Estimates, from a fitted model

For each compound: ML-estimated volume per atom [Å³ per atom]; ML-estimated highest phonon frequency [meV]
KLiMo3O10: 14.34 120
Na2In2TiSe6: 27.7 39
Al$_{2}$CaLa$_{2}$O$_{7}$: 11.79 94
RbCa$_{2}$ZrNb$_{3}$O$_{12}$: 14.09 120
MnHgP$_{6}$S$_{2}$N$_{6}$O$_{5}$: 15.45 170
Ge$_{4}$HO$_{5}$: 14.89 190
K3NaTi2O6: 15.44 100
Na$_{3}$CaBi$_{2}$: 29.8 24
BrC6Cl2CuH2: 15.74 370
SbCuZn: 18.30 21
CuCsH$_{6}$C$_{5}$N$_{3}$O: 12.57 420
Nd$_{5}$Ni$_{6}$O$_{4}$S$_{7}$: 16.08 64
LiBiP$_{2}$O$_{7}$: 12.61 140
Sr2SmSbO6: 14.44 89
Na$_{7}$Rb$_{3}$Fe$_{2}$Sn$_{2}$F$_{20}$: 14.66 67
CaSbO: 21.4 65